Estimates, from a fitted model

Columns: ML-estimated band gap E_g [electron volts]; ML-estimated hardness [GPa]
NdCdSO, 2.58, 3.79
Ce8Sb1.8As0.2S15 (No. 110), 2.04, 2.91
Ca4TiRu3O12, 0.52, 10.1
Si0.04Sn0.96Se2, 1.19, 1.53
TaCd2N3, 1.94, 7.2
LiPRuO4 (Pnma), 2.30, 7.6
ZnS0.94O0.06, 3.35, 2.39
Fe2Ca2NaN3, 0.89, 5.2
CoEu2Cs2Ge2S9, 1.69, 2.22
NaIn0.97Fe0.03O2, 3.37, 4.10
Co(OCS)2, 2.83, 2.94
Rb2ZrSnBr3Cl7, 3.40, 0.74
Al0.99Ga0.01As0.99Ge0.01, 2.18, 5.9
Sn0.98Y0.02S2, 2.18, 2.25
Ga2RbSe6 (No. 71), 2.05, 1.65
H8SmC2O2ClN4, 4.77, 1.12